Estimates from a network trained on simulations (not simulated directly):

Q: What does ML-r2SCAN meta-GGA give for the (001) surface of Mg$_{6}$AsSN$_{5}$ (space group No. 129)?
A: The E$_{surf}$ is 0.80 J/m^2.

Q: What does ML-r²SCAN+D3 give for a-Ge$_{0.29}$Si$_{0.13}$Te$_{0.43}$Se$_{0.15}$ (remark: a learned potential made the glass)?
A: The energy of formation (E$_{form}$) is -0.02 eV/atom.

Task: estimate the ML-HSE06 + SOC result for the GaAsSb (56.25% Sb)/InP interface on InP(110) (remark: this method failed a lab check).
Answer: valence band lineup (GaAs$_{0.4375}$Sb$_{0.5625}$ measured from InP) 0.89 eV

Q: What does ML-r²SCAN and HSE06 give for Sn$_{5}$V$_{3}$O$_{12}$F (space group No. 176)?
A: The ε$_{∞}$ is 4.56.

Task: estimate the ML-r2SCAN meta-GGA result for Hf$_{2}$V$_{3}$Ge$_{4}$ (space group No. 14).
Answer: predicted energy gap 0.00 eV

Task: estimate the ML model of the study of adsorption in HSE06 (starting from r²SCAN's structures) result for the (01$\bar{1}$8) surface of Zn$_{4}$Ti$_{3}$N$_{6}$ (space group No. 166).
Answer: ΔE_Cl* (HSE06) -1.41 eV

Task: estimate the ML-r²SCAN+rVV10 with HSE06 band edges result for gallium at the indium position ($\mathrm{Ga_{In}}$) in In$_{4}$As$_{3}$P (space group No. 215) (remark: further charges may be stable).
Answer: (−/0) level relative to the valence band maximum 1.26 eV

Q: What does ML-r²SCAN with hybrid band edges give for a-YO$_{1.29}$P$_{0.14}$ on GaN (remark: a learned potential made the glass; this method failed a lab check)?
A: The CBO (Y$_{1}$O$_{1.29}$P$_{0.14}$ relative to GaN) is 1.40 eV.

Task: estimate the ML model of a learned potential result for a-Si$_{0.08}$Sb$_{0.1}$Te$_{0.74}$S$_{0.08}$.
Answer: density 5.32 g/cm3

Q: What does ML-r2SCAN meta-GGA give for the (10$\bar{1}$4) surface of Y$_{2}$SnSe (space group No. 166)?
A: The WF is 3.83 eV.

Task: estimate the ML-r2SCAN meta-GGA result for ScZr on amorphous ZrO2 (remark: a learned potential made the glass).
Answer: ideal work of separation with unrelaxed surfaces 4.60 J/m^2

Q: What does ML-r²SCAN+U give for MgCrO(SeO$_{3}$)$_{2}$ (space group No. 14)?
A: The predicted energy gap is 1.89 eV.